Machine-learning estimates, not calculations

compound & space group & system & method & migration barrier [eV] \\
\hline
cubic SiC & F-43m & migration of the Ru$_\text{Si}$–V$_\text{Si}$ pair, 3C, charge state +4 & surrogate DFT-r2SCAN & 6.04 \\